ML estimates for materials that may not exist (not first-principles results)

Calculations on the interface of InAlAs (In content 31.25%) with In0.4375Al0.4375Ga0.125As on InP(001) with ML-HSE06+SOC (remark: this method failed a lab check) yield an electron barrier from the first layer into the second of -0.3 eV.

Calculations on a (201)-oriented monoclinic Li8Ca5BeTi4N12 surface (P2/m, #10) with ML-r2SCAN meta-GGA yield an ionization potential of 3.2 eV.

Calculations on RhSi(110) covered by Ag(001) with ML-r2SCAN+rVV10 (remark: this method failed a lab check) yield a work of separation of 2.1 J/m².

Calculations on a Ta3Sn contact to ZnO(10-10) with ML-r2SCAN with HSE06 band edges (remark: this method failed a lab check) yield an electron barrier of -0.1 eV.